Neural-network predictions for possibly hypothetical materials (not calculations).

Task: estimate the ML-r2SCAN+rVV10 with HSE06 band edges result for a BaSiF6 (10-10)/SrMoO4 (112) heterostructure.
Answer: valence band step from SrMoO4 to BaSiF6 -2.27 eV

Q: What does ML-r2SCAN+rVV10 with HSE06 band edges give for Fm-3m LiF(100) on I-42d CuGaS2(101)?
A: The valence band step from CuGaS2 to LiF is -4.58 eV.